Approximate values from a learned model for real and hypothetical materials (not first-principles results).

## CsPrP$_{4}$O$_{12}$ (Pmm2)
ML-r2SCAN results
mean lattice thermal conductivity with one isotope of each element at 300 K by the Boltzmann equation in r2SCAN: 1.25 W/(m K)

## silver aluminate (P2$_{1}$/c)
ML-r2SCAN results
energy of formation: -2.09 eV per atom

## LiCuCoF$_{6}$ (P2$_{1}$/c)
ML-r2SCAN+U and HSE06 results
static permittivity: 7.3

## Na$_{2}$GeSe$_{3}$ (P2$_{1}$/c), calculated at 300 K
ML-r2SCAN results
isotopically pure lattice thermal conductivity: 0.64 W/(m K)

## monoclinic TaAs$_{2}$(100) on rock-salt MgO(100)
ML-r2SCAN+rVV10 with HSE06 band edges results
remark: this method failed a lab check
electron barrier: 3.91 eV

## RbInO$_{3}$ (Pnma)
ML-r2SCAN results
bulk modulus: 61 GPa

## NaNp2Cl8 (P-1)
ML-HSE06 results
estimated band gap: 0.00 eV

## amorphous Co33Se61Te6
ML-r2SCAN+rVV10 results
remark: a learned potential made the glass
Young's modulus: 35.0 GPa